Estimates, from a fitted model

For each compound: ML-estimated phonon thermal conductivity [W/(m K)]; ML-estimated polycrystalline bulk modulus [GPa]; ML-estimated thermal conductivity [W/(m K)]; ML-estimated shear modulus G [gigapascals]
NiSb2Se (Im-3) is 2.6 79 15.7 34.7
RuGe<sub>0.8</sub>Sb<sub>2</sub>Te<sub>0.2</sub> is 2.1 110 2.28 56
Cd2.5Zn0.5As2 is 0.8 57 1.55 21.6
Ba<sub>0.92</sub>Fe<sub>4</sub>Sb<sub>11.98</sub>P<sub>0.06</sub> is 1.9 90 1.88 55
GeSbTe<sub>3</sub> is 0.75 35 0.69 15.4
NiVTe<sub>5</sub> is 2.4 39 12.0 17.3
AuPd<sub>2</sub>Pb is 1.1 120 24.8 25.6
YAs2Ag2 is 1.4 77 8.4 32.8
YbOGe is 4.6 90 4.38 50
ZrTeS<sub>3</sub> is 2.6 36 2.09 21.0
In<sub>2</sub>Mg<sub>2</sub>Cs<sub>4</sub>Se<sub>7</sub> is 0.64 19 0.65 8.8
NiSrSb is 3.5 58 18.8 27.7
La<sub>0.89</sub>Fe<sub>4</sub>Bi<sub>0.25</sub>Sb<sub>11.77</sub> (Im-3) is 1.4 90 1.70 58
ZrNiAs is 6.9 150 8.3 74
Fe<sub>2</sub>AlZr is 11 150 12.9 88
YbMg<sub>1.85</sub>Zn<sub>0.15</sub>As<sub>2</sub> is 3.0 56 2.73 38.3